Estimates, from a fitted model

For each compound: ML-estimated bandgap [eV]; ML-estimated enthalpy of formation ΔH_f [eV per atom]
K<sub>2</sub>Al<sub>0.6</sub>In<sub>2.4</sub>AgSe<sub>6</sub> | 1.91 -0.89
Sm<sub>0.99</sub>Lu<sub>0.01</sub>P<sub>3</sub>S<sub>9</sub> (C2/c) | 2.67 -0.73
Ag<sub>2</sub>ZnSnSe<sub>3</sub>S | 1.44 -0.43
InSb0.54As0.46 | 0.11 -0.20
K2Eu2Sb2Te11Si2 | 0.94 -0.72
Ba0.6Sr2.4V2O8 | 3.66 -3.07
SnP<sub>2</sub>H<sub>16</sub>C<sub>6</sub>Cl<sub>1.9</sub>Br<sub>0.1</sub> (P-1) | 4.39 -0.17
AgAlSe<sub>0.6</sub>S<sub>1.4</sub> | 3.02 -0.86
AgBr<sub>0.15</sub>Cl<sub>0.85</sub> | 2.92 -0.62
Ag<sub>4</sub>Ir<sub>4.8</sub>Ru<sub>1.2</sub>O<sub>19</sub> | 0.42 -0.62
Sn<sub>6</sub>Te<sub>10</sub>Bi | 0.29 -0.27
Sr4Sb2Mo6O19 | 1.15 -2.34
Rb<sub>2</sub>Ni<sub>0.08</sub>Se<sub>0.92</sub>Cl<sub>6</sub> | 2.39 -1.28
Cs<sub>4</sub>BiAs<sub>3</sub>S<sub>7</sub> | 1.72 -0.80
CuPtCa<sub>3.2</sub>Ba<sub>0.8</sub>N<sub>4</sub> | 0.99 -0.79
Tb<sub>3</sub>Mg<sub>0.5</sub>Ge<sub>0.05</sub>Si<sub>0.95</sub>S<sub>7</sub> | 2.68 -1.89